Values estimated by a neural network for real and hypothetical materials (not simulated directly).

Calculations on AgZnAl2 [R3m] with ML-r2SCAN meta-GGA yield a predicted bandgap of 0.00 eV.
Calculations on Ba0.5Pb0.5TiO3/PbTiO3 on BaTiO3(001) with an ML model of a dielectric-dependent hybrid+SOC (remark: this method failed a lab check) yield a hole barrier from Ba0.5Pb0.5TiO3 into PbTiO3 of -0.26 eV.
Calculations on the InAs/GaAs0.1875Sb0.8125 heterojunction on a (001) In0.0625Al0.9375As substrate with ML-HSE06+SOC (remark: this method failed a lab check) yield an electron barrier from InAs into GaAs0.1875Sb0.8125 of 0.82 eV.
Calculations on SrCu2Ge3 [P6/mmm] with ML-r2SCAN+rVV10 yield a shear modulus of elasticity of 38.8 GPa.
With ML-r2SCAN+U, we obtain for K2V15Fe3O41 [P-1] an ε_s of 13.1.
Calculations on In5P5Se12S8 [P-1, triclinic] with ML-r2SCAN+rVV10 yield a m_h of 2.38 m_0.
Calculations on non-crystalline Al0.65Hf0.35O0.719N0.637 with ML-r2SCAN meta-GGA (remark: a learned potential made the glass) yield a dielectric constant κ (static) of 14.4.
With ML-r2SCAN with HSE06 band edges, we obtain for an Y5Sn3/diamond(111) stack (remark: this method failed a lab check) a Φ_Bn of 4.00 eV.
Calculations on non-crystalline Hf53N31Ta9W7 with ML-r2SCAN meta-GGA (remark: a learned potential made the glass) yield a gravimetric density of 13.59 g/cm^3.
Calculations on Ba17Sc11Pb [Cm, monoclinic] with ML-r2SCAN meta-GGA yield a shear modulus of elasticity of 8.5 GPa.
With ML-HSE06+SOC, we obtain for Si0.75Ge0.25/Si0.5Ge0.375Sn0.125 on Ge(110) (remark: this method failed a lab check) an electron barrier from Si0.75Ge0.25 into Si0.5Ge0.375Sn0.125 of 0.17 eV.
Calculations on AlAs/Al0.4375Ga0.5625As0.75P0.25 on In0.1875Ga0.8125P(001) with ML-HSE06+SOC (remark: this method failed a lab check) yield a hole barrier from AlAs into Al0.4375Ga0.5625As0.75P0.25 of -0.18 eV.
With ML-r2SCAN meta-GGA, we obtain for non-crystalline GeO1.53N0.313 (remark: a learned potential made the glass) a ΔE_form of -1.80 eV/atom.
With ML-r2SCAN+U, we obtain for NiTa4O11(001) surface [P21/c, monoclinic] (from the bulk band edges) an ionization potential of 7.95 eV.
Calculations on non-crystalline 95.3TiO2–4.7La2O3 (mol%) with ML-r2SCAN meta-GGA (remark: a learned potential made the glass) yield a dielectric constant κ (static) of 32.0.
Calculations on CaLaAgSSe2 [Cmcm, orthorhombic] with ML-HSE06 hybrid DFT yield a predicted bandgap of 2.33 eV.